Machine-learning estimates, not calculations

## I4/mmm In(001) on P63/mmc Ti2GaC(10-10)
ML-r2SCAN+rVV10 results
W_sep: 1.67 J/m2

## Pmmn Cu3Al(100) on R-3m MgCN2(01-12)
ML-r2SCAN+rVV10 results
remark: this method failed a lab check: work of separation
W_sep: 0.53 J/m2

## Fm-3m LuS(100)/Pmc21 AlGaN2(100) [wurtzite (11-20)] stack
ML-r2SCAN+rVV10 results
remark: this method failed a lab check: work of separation
W_sep: 2.34 J/m2

## Fm-3m Pt(100)/P212121 GeF2(100) stack
ML-r2SCAN+rVV10 results
remark: this method failed a lab check: work of separation
W_sep: 1.11 J/m2

## P6/mmm LaZn5(0001) on Pm-3m NbIr3(110)
ML-r2SCAN+rVV10 results
W_sep: 4.24 J/m2

## Pm-3m SrTl(100) on Fd-3m PrPt2(100)
ML-r2SCAN+rVV10 results
W_sep: 2.38 J/m2

## Pbca PdSe2(001)/I4/m Ba2CaWO6(110) stack
ML-r2SCAN+rVV10 results
W_sep: 0.69 J/m2

## Pm-3n V3Ge(111) on Pm-3m MgPd(110)
ML-r2SCAN+rVV10 results
W_sep: 2.79 J/m2

## P4/mmm TiAlN2(001) [rock salt (100)] on C2/m As2Te3(100)
ML-r2SCAN+rVV10 results
remark: this method failed a lab check: work of separation
W_sep: 0.84 J/m2

## P63/mmc Ti2AlC(0001)/I-42m V3S(101) stack
ML-r2SCAN+rVV10 results
W_sep: 3.84 J/m2

## Sc(0001) on ZrO2(100) (polar orthorhombic hafnia structure)
ML-r2SCAN+rVV10 results
remark: this method failed a lab check: a work of adhesion's change between two substrates
W_sep: 2.65 J/m2

## C2/c Nb2O5(100)/P63/mmc BaNiO3(10-10) stack
ML-r2SCAN+rVV10 results
W_sep: 0.86 J/m2

## P63/mmc LiNbO2(0001)/R-3 CaSnF6(11-20) stack
ML-r2SCAN+rVV10 results
W_sep: 0.96 J/m2

## P-3m1 Er2O2Se(0001)/P63/mmc WSe2(0001) stack
ML-r2SCAN+rVV10 results
W_sep: 0.36 J/m2

## P63/mmc BN(0001)/Fm-3m LiI(111) stack
ML-r2SCAN+rVV10 results
W_sep: 0.27 J/m2

## P4/mmm CoPt(101)/P-3m1 La2O3(0001) stack
ML-r2SCAN+rVV10 results
remark: this method failed a lab check: work of separation
W_sep: 1.08 J/m2